Surrogate-model predictions

estimated hybrid DFT (HSE06) predicts that Mo substituting for Si complexed with an interstitial F atom in 4H-carborundum (P6$_3$mc) has a binding energy E$_b$ ($\mathrm{Mo_{Si}}^{0}$ + $\mathrm{F_{i}}^{1-}$ → ($\mathrm{Mo_{Si}}$-$\mathrm{F_{i}}$)$^{1-}$, isolated defects minus complex) of 0.66 eV. ML-estimated hybrid DFT (HSE06) gives La substituting for Hf complexed with an interstitial N atom in monoclinic hafnium dioxide (P2$_1$/c) a binding energy E$_b$ ($\mathrm{La_{Hf}}^{1-}$ + $\mathrm{N_{i}}^{1+}$ → ($\mathrm{La_{Hf}}$-$\mathrm{N_{i}}$)$^{0}$, isolated defects minus complex) of 0.78 eV. surrogate hybrid DFT (HSE06) predicts that Ag substituting for Zr complexed with an interstitial Mn atom in m-zirconium oxide has a binding energy E$_b$ ($\mathrm{Ag_{Zr}}^{3-}$ + $\mathrm{Mn_{i}}^{2+}$ → ($\mathrm{Ag_{Zr}}$-$\mathrm{Mn_{i}}$)$^{1-}$, isolated defects minus complex) of 2.18 eV. ML-hybrid DFT (HSE06) gives interstitial Cu next to interstitial K in diamond cubic Si (Fd-3m) (remark: shallow levels aren't counted) a (2+/1+) thermodynamic transition level above the valence band edge of 0.64 eV.